Estimates for ideal, clean interfaces

At the ML-estimated r2SCAN+rVV10 level, LiPb (01-12) deposited on Bi12SiO20 (110) (remark: this method failed a lab check: work of separation) shows a work of separation W_sep of 1 J/m2. At the ML-estimated r2SCAN+rVV10 level, CaSO4 (100) deposited on trigonal La2O3 (01-11) shows a work of separation W_sep of 0.6 J/m2. At the ML-estimated r2SCAN+rVV10 level, ErMg (110) deposited on Ti3Al (10-10) shows a work of separation W_sep of 2.8 J/m2. At the ML-estimated r2SCAN+rVV10 level, ThGe (100) deposited on WN (10-10) shows a work of separation W_sep of 1.8 J/m2. At the ML-estimated r2SCAN+rVV10 level, NbRh3 (100) deposited on AlGaAs2 (100) [zincblende (110)] (remark: this method failed a lab check: work of separation) shows a work of separation W_sep of 3.2 J/m2. At the ML-estimated r2SCAN+rVV10 level, Zr2Si (001) deposited on TiSe (10-10) shows a work of separation W_sep of 2.8 J/m2. At the ML-estimated r2SCAN+rVV10 level, Co2MnSn (110) deposited on NiFe2O4 (100) [spinel (110)] (remark: this method failed a lab check: work of separation) shows a work of separation W_sep of 2.2 J/m2. At the ML-estimated r2SCAN+rVV10 level, hexagonal NbN (10-10) deposited on TaN (11-20) (P-62m) shows a work of separation W_sep of 2.7 J/m2. At the ML-estimated r2SCAN+rVV10 level, Cmcm SrSn(010) on P21/c MoO2(100) shows a work of separation W_sep of 1.4 J/m2. According to ML-estimated r2SCAN+rVV10, RuAl (110) deposited on Al (111) has a work of separation W_sep of 4.3 J/m2. At the ML-estimated r2SCAN+rVV10 level, Fm-3m InTe(100) on Pm-3m Ti3InN(100) shows a work of separation W_sep of 2.2 J/m2. According to ML-estimated r2SCAN+rVV10, Sn (100) in contact with CaTiO3 (100) (remark: this method failed a lab check: a work of adhesion's change between two substrates) has a work of separation W_sep of 0.6 J/m2. According to ML-estimated r2SCAN+rVV10, Li2ZrF6 (10-10) deposited on InNbO4 (110) has a work of separation W_sep of 0.6 J/m2. At the ML-estimated r2SCAN+rVV10 level, Sr(111) on NbO(110) (niobium monoxide structure) (remark: this method has passed no lab check, and failed one on pairs that react) shows a work of separation W_sep of 1.9 J/m2. At the ML-estimated r2SCAN+rVV10 level, Pt (111) deposited on Sm2O2Se (01-11) (remark: this method failed a lab check: work of separation) shows a work of separation W_sep of 1.5 J/m2. At the ML-estimated r2SCAN+rVV10 level, ZrSi2 (010) deposited on Be (0001) shows a work of separation W_sep of 3.1 J/m2.